Machine-learning estimates, not calculations

| Compound | Method | Remark | Interfacial work of separation [J/m^2] |
|---|---|---|---|
| SnSb2Te4(0001) (R-3m) with a CaAg(001) (Cmcm) overlayer | ML-predicted r2SCAN+rVV10 | this method failed a lab check: work of separation | 1.56 |
| P63/mmc Ru(10-10) on Pna21 CdP2(100) | ML-predicted r2SCAN+rVV10 | this method failed a lab check: work of separation | 2.58 |
| yttrium niobate (010) (C2/c) with a dicobalt silicide (100) (Pnma) overlayer | ML-predicted r2SCAN+rVV10 | this method failed a lab check: work of separation | 1.57 |
| scandium fluoride (110) (Pm-3m) with a lutetium stannate (110) (Fd-3m) overlayer | ML-predicted r2SCAN+rVV10 | - | 1.07 |
| P63/mmc Os(0001) on Fd-3m LaRh2(111) | ML-predicted r2SCAN+rVV10 | - | 3.55 |
| barium(110)/B-terminated rhenium diboride (0001) (rhenium diboride structure) interface | ML-predicted r2SCAN+rVV10 | this method has passed no lab check, and failed one on pairs that react | 2.35 |
| potassium bismuth sulfide (10-14) (R-3m) with a zirconium trialuminide (101) (I4/mmm) overlayer | ML-predicted r2SCAN+rVV10 | this method failed a lab check: work of separation | 1.54 |
| Pd7Se2(10-1) (P2_1/c) with a magnesium(0001) (P6_3/mmc) overlayer | ML-predicted r2SCAN+rVV10 | - | 2.77 |
| Zr3Te(100) (I-4) with a zirconium nitride (100) (Fm-3m) overlayer | ML-predicted r2SCAN+rVV10 | - | 2.16 |
| arsenic triselenide (010) (P2_1/c) with a rubidium telluride (110) (Fm-3m) overlayer | ML-predicted r2SCAN+rVV10 | - | 0.35 |
| P63/mmc ScTe(10-13) on R-3m RbTmS2(0001) | ML-predicted r2SCAN+rVV10 | this method failed a lab check: work of separation | 0.43 |
| TaIr3(111) (Pm-3m) with a ZrMo2(111) (Fd-3m) overlayer | ML-predicted r2SCAN+rVV10 | - | 5.85 |
| AuSn(0001) (P6_3/mmc) with a scandium dodecaboride (100) (Fm-3m) overlayer | ML-predicted r2SCAN+rVV10 | - | 2.18 |
| RbHoSe2(10-14) (R-3m) with a HgCdTe2(100) (P-4m2) [zincblende (110)] overlayer | ML-predicted r2SCAN+rVV10 | - | 0.38 |
| cobalt aluminide (110)/calcium fluoride (111) (fluorite structure) interface | ML-predicted r2SCAN+rVV10 | this method failed a lab check: a work of adhesion's change between two substrates | 0.38 |
| strontium yttrium oxide (001) (Pnma) with an indium monoselenide (0001) (P6_3/mmc) overlayer | ML-predicted r2SCAN+rVV10 | - | 0.43 |
| Fm-3m Ir(111) on Cmcm HfTe5(010) | ML-predicted r2SCAN+rVV10 | - | 1.14 |
| lanthanum fluoride selenide (10-10) (P6_3/mmc) with a dinickel germanide (100) (Pnma) overlayer | ML-predicted r2SCAN+rVV10 | this method failed a lab check: work of separation | 0.48 |
| Ca3VN3(100) (Cmcm) with a Cu3Al(001) (Pmmn) overlayer | ML-predicted r2SCAN+rVV10 | this method failed a lab check: work of separation | 1.16 |
| tantalum diboride (10-12) (P6/mmm) with a BaAg2(112) (Imma) overlayer | ML-predicted r2SCAN+rVV10 | - | 2.21 |
| zinc gallium selenide (100) (I-4) with a CaGeN2(001) (I-42d) overlayer | ML-predicted r2SCAN+rVV10 | - | 1.95 |
| Cmcm ZrSi(010) on P63/mmc SrAgP(10-10) | ML-predicted r2SCAN+rVV10 | this method failed a lab check: work of separation | 0.94 |
| Cu3Au(111)/tin dioxide (101) (rutile structure) interface | ML-predicted r2SCAN+rVV10 | this method failed a lab check: a work of adhesion's change between two substrates | 1.82 |
| yttrium scandate (100) (Pnma) with a zinc selenide (110) (F-43m) overlayer | ML-predicted r2SCAN+rVV10 | - | 1.17 |
| titanium monoselenide (10-10) (P6_3/mmc) with a trivanadium silicide (100) (Pm-3n) overlayer | ML-predicted r2SCAN+rVV10 | - | 2.69 |
| molybdenum disilicide (001) (I4/mmm) with a CaTi2O4(001) (Cmcm) overlayer | ML-predicted r2SCAN+rVV10 | - | 1.85 |
| indium(110) (I4/mmm) with a lanthanum(111) (Fm-3m) overlayer | ML-predicted r2SCAN+rVV10 | - | 2.02 |
| terbium phosphate (100) (I4_1/amd) with a KYS2(0001) (R-3m) overlayer | ML-predicted r2SCAN+rVV10 | - | 0.34 |
| NdPt2(111) (Fd-3m) with a Gd2BiO2(001) (I4/mmm) overlayer | ML-predicted r2SCAN+rVV10 | - | 2.95 |
| calcium pyroniobate (110) (Fd-3m) with a Ti3InN(110) (Pm-3m) overlayer | ML-predicted r2SCAN+rVV10 | this method failed a lab check: work of separation | 2.17 |
| MgAl2C2(0001) (P-3m1) with a V2B3(010) (Cmcm) overlayer | ML-predicted r2SCAN+rVV10 | this method failed a lab check: work of separation | 3.12 |
| calcium cyanamide (01-12) (R-3m) with a platinum manganese (001) (P4/mmm) overlayer | ML-predicted r2SCAN+rVV10 | this method failed a lab check: work of separation | 0.73 |